Machine-learning estimates, not calculations

We ran surrogate HSE06 on the nearest-neighbour configuration of the Be-on-Al substitution and one Cu atom in an interstitial position in α-Al2O3 and found that its neutral complex dissociation energy is 7.64 eV.